{"compound": "amorphous Mg2Nd2O5 on InGaAs2", "method": "ML-r2SCAN with hybrid band edges", "remark": "a learned potential made the glass; this method failed a lab check; 4f levels left out", "conduction-edge offset (barrier for electrons) [eV]": 2.54}
{"compound": "a-P0.8Y0.2O2.3/4H-SiC insulator-semiconductor interface", "method": "ML-r2SCAN with hybrid band edges", "remark": "a learned potential made the glass; this method failed a lab check", "conduction-edge offset (barrier for electrons) [eV]": 4.23}
{"compound": "a-Ti0.8Ca0.2O1.8/4H-SiC insulator-semiconductor interface", "method": "ML-r2SCAN with hybrid band edges", "remark": "a learned potential made the glass; this method failed a lab check", "conduction-edge offset (barrier for electrons) [eV]": -0.39}
{"compound": "a-Al0.8Si0.2O1.6/1L WSe2 insulator-semiconductor interface", "method": "ML-r2SCAN with hybrid band edges", "remark": "a learned potential made the glass; this method failed a lab check", "conduction-edge offset (barrier for electrons) [eV]": 1.43}
{"compound": "a-Ta0.6Sc0.4O2.1/4H-SiC insulator-semiconductor interface", "method": "ML-r2SCAN with hybrid band edges", "remark": "a learned potential made the glass; this method failed a lab check", "conduction-edge offset (barrier for electrons) [eV]": 0.42}
{"compound": "amorphous Sc0.9P0.1O1.6 on monolayer MoSe2", "method": "ML-r2SCAN with hybrid band edges", "remark": "a learned potential made the glass; this method failed a lab check", "conduction-edge offset (barrier for electrons) [eV]": 2.39}
{"compound": "amorphous Zr0.9Ti0.1O2 on InGaAs2", "method": "ML-r2SCAN with hybrid band edges", "remark": "a learned potential made the glass; this method failed a lab check", "conduction-edge offset (barrier for electrons) [eV]": 2.17}
{"compound": "amorphous Mg0.6Sm0.4O1.2 on 4H-SiC", "method": "ML-r2SCAN with hybrid band edges", "remark": "a learned potential made the glass; this method failed a lab check; 4f levels left out", "conduction-edge offset (barrier for electrons) [eV]": -0.08}
{"compound": "a-Ta2Ti2O9/InGaAs2 insulator-semiconductor interface", "method": "ML-r2SCAN with hybrid band edges", "remark": "a learned potential made the glass; this method failed a lab check", "conduction-edge offset (barrier for electrons) [eV]": 1.72}
{"compound": "amorphous Pr0.7Si0.3O1.2N0.3 on 4H-SiC", "method": "ML-r2SCAN with hybrid band edges", "remark": "a learned potential made the glass; this method failed a lab check; 4f levels left out", "conduction-edge offset (barrier for electrons) [eV]": 0.72}
{"compound": "amorphous Al1O1.29N0.14 on Si3Ge", "method": "ML-r2SCAN with hybrid band edges", "remark": "a learned potential made the glass; this method failed a lab check", "conduction-edge offset (barrier for electrons) [eV]": 1.71}
{"compound": "amorphous Hf2P2O9 on InP", "method": "ML-r2SCAN with hybrid band edges, after melting in r2SCAN", "remark": "this method failed a lab check", "conduction-edge offset (barrier for electrons) [eV]": 3.89}